ML estimates:

compound & functional & remark & hole barrier from the first layer into the second [eV] \\
\hline
Al0.4375In0.5625P/Ge0.84375Si0.15625 heterojunction, strained to In0.5625Al0.4375P (001) & ML-HSE06+SOC & this method failed a lab check & -1.2 \\
Al0.9375In0.0625N/Al0.8125In0.1875N heterojunction, strained to GaN (10−10) & ML-HSE06+SOC & this method failed a lab check & -0.3 \\
In0.9375Ga0.0625P0.5Sb0.5/In0.375Al0.5Ga0.125As0.5Sb0.5 heterojunction, strained to InAs (001) & ML-HSE06+SOC & this method failed a lab check & 0.1 \\
Al0.25Ga0.75As0.25P0.75/GaAs heterojunction, strained to GaP (001) & ML-HSE06+SOC & this method failed a lab check & -0.7 \\
Al0.9375Ga0.0625As0.375P0.625/AlP0.625As0.375 heterojunction, strained to Ge (110) & ML-HSE06+SOC & this method failed a lab check & 0.0 \\
GaSb0.4375As0.5625/GaSb0.5625As0.4375 heterojunction, strained to InP0.8125Sb0.1875 (001) & ML-HSE06+SOC & this method failed a lab check & 0.0 \\
AlAs/Al0.375In0.625P heterojunction, strained to AlAs (001) & ML-HSE06+SOC & this method failed a lab check & 0.1 \\
Ga0.6875In0.3125As/Al0.8125Ga0.1875As0.875P0.125 heterojunction, strained to GaAs (001) & ML-HSE06+SOC & this method failed a lab check & 0.6 \\
In0.375Al0.375Ga0.25As0.6875P0.3125/Cd0.8125Mg0.1875S0.9375Se0.0625 heterojunction, strained to GaAs (001) & ML-HSE06+SOC & this method failed a lab check & 1.3 \\
Cd0.4375Mg0.5625Se0.625Te0.375/InAs0.25P0.375Sb0.375 heterojunction, strained to GaSb (001) & ML-HSE06+SOC & this method failed a lab check & -1.0 \\
GaSb0.5As0.5/In0.4375Al0.4375Ga0.125As heterojunction, strained to InP (001) & ML-HSE06+SOC & this method failed a lab check & 0.6 \\
GaN/In0.3125Al0.625Ga0.0625N heterojunction, strained to ZnO (0001) & ML-HSE06+SOC & this method failed a lab check & 0.1 \\
In0.9375Al0.0625As0.875Sb0.125/Zn0.75Mg0.25Te on GaSb(001) & ML-HSE06+SOC & this method failed a lab check & 0.4 \\
Ge/Al0.0625Ga0.9375As0.875Sb0.125 heterojunction, strained to InP (001) & ML-HSE06+SOC & this method failed a lab check & 0.4 \\
Ga0.5625In0.4375As/Zn0.375Cd0.1875Mg0.4375Se heterojunction, strained to InP (001) & ML-HSE06+SOC & this method failed a lab check & 1.2 \\
In0.0625Al0.9375As0.25Sb0.75/CdS0.625Se0.3125Te0.0625 on GaSb(001) & ML-HSE06+SOC & this method failed a lab check & 1.1 \\
Si0.78125Ge0.21875/Si0.46875Ge0.53125 on Si(001) & ML-HSE06+SOC & this method failed a lab check & -0.3 \\
GaAs0.9375Sb0.0625/ZnSe on InAs(001) & ML-HSE06+SOC & this method failed a lab check & 0.9 \\
Ga0.1875Al0.8125As/AlP0.1875As0.8125 heterojunction, strained to GaAs (001) & ML-HSE06+SOC & this method failed a lab check & 0.2 \\
Ge0.75Si0.25/Ga0.5625Al0.4375As heterojunction, strained to Si0.5Ge0.5 (110) & ML-HSE06+SOC & this method failed a lab check & 0.6 \\
Cd0.8125Zn0.1875Se/InAs heterojunction, strained to GaSb (001) & ML-HSE06+SOC & this method failed a lab check & -0.7 \\
In0.9375Ga0.0625As0.5625P0.4375/MgSe heterojunction, strained to InP (110) & ML-HSE06+SOC & this method failed a lab check & 1.8 \\
Ge/Si0.4375Ge0.5Sn0.0625 heterojunction, strained to Ge (001) & ML-HSE06+SOC & this method failed a lab check & 0.2 \\
Ga0.125In0.875Sb/Al0.1875In0.8125Sb heterojunction, strained to InSb (110) & ML-HSE06+SOC & this method failed a lab check & 0.1 \\